Surrogate-model predictions

With ML-estimated HSE, we obtain for substitutional scandium neighboring substitutional sulfur ($\mathrm{Sc_{C}}$–$\mathrm{S_{C}}$) in C (Fd-3m) a complex binding energy for Fermi energy at the conduction band edge (energy released on pairing) of 1.09 eV.
Calculations on P on Ca's site next to interstitial Be in CaF2 (Fm-3m) with ML-predicted HSE yield a complex binding energy for ($\mathrm{P_{Ca}}$–$\mathrm{Be_{i}}$)$^{-2}$ from $\mathrm{P_{Ca}}^{-2}$ + $\mathrm{Be_{i}}^{0}$ (energy released on pairing) of 3.08 eV.